Machine-learning estimates, not calculations

{"compound": "Heusler Co₂MnGe(100) on an orthorhombic LaAsTe(001) substrate", "method": "ML-predicted r2SCAN+rVV10", "remark": "this method failed a lab check: work of separation", "work of separation [J/m²]": 2.32}
{"compound": "β-Mo₂N(001) on a cubic YPt₃(111) substrate", "method": "ML-predicted r2SCAN+rVV10", "work of separation [J/m²]": 3.21}